Sr3Si5 (P-62m) / ML-DFT (r2SCAN) / energy of formation: -0.43 eV per atom
orthorhombic AlGaN2 (100) [wurtzite (11-20)] covered by rhombohedral ZnSnF6 (01-12) / ML-r2SCAN+rVV10 (remark: this method failed a lab check) / work of separation: 2.23 J/m²
Pd(001) on TiN(110) (rock salt structure) / ML-r2SCAN+rVV10 (remark: this method failed a lab check) / work of separation: 3.56 J/m²
V2B5 (P6/mmm), (0001) surface plane / ML-DFT (r2SCAN) / work function: 6.61 eV
Hf3Ni2Nb3 (Cmcm) / ML-r2SCAN, quasi-harmonic to first order / mean linear thermal expansion at 300 K by r2SCAN: 7.7 10⁻⁶/K
Sc2Ni2Cd3Al (Cm) / ML-DFT (r2SCAN) / energy of formation: -0.36 eV per atom
Ga4BAs4P (Pca21), (010) surface, from the bulk band edges / ML-r2SCAN+rVV10 / ionization potential: 4.97 eV
CaSnGe2Se4 (Pmmm), (101) surface plane / ML-r2SCAN+rVV10 / surface energy: 0.37 J/m²
V4Ca5 (I4/mmm) / ML-r2SCAN+rVV10 / bulk modulus: 29.8 GPa
HoRh4B4 (P4_2/nmc) / ML-DFT (PBEsol) (remark: 4f levels left out) / estimated band gap: 0.00 eV
Sc(OH)3 (P63/m) / ML-DFT (r2SCAN) / electronic permittivity: 3.26
a-Fe0.61Si0.16P0.23 / ML-DFT (r2SCAN) (remark: a learned potential made the glass; the modulus is about 15% above a fully relaxed glass's) / Young's modulus: 162 GPa
film of PdGa on O-terminated diamond (111) / ML-DFT (r2SCAN) / interface energy: -2.82 J/m²
BaZn2As2 (P-3m1), (20-21) surface plane, from the bulk band edges / ML-r2SCAN+rVV10 / ionization potential: 3.52 eV
Ra2V2O7 (P-1), (100) surface plane, from the bulk band edges / ML-DFT (r2SCAN) / ionization potential: 6.66 eV
Sr2Ir2Zn3 (C2/m) / ML-DFT (r2SCAN) / shear modulus: 29.5 GPa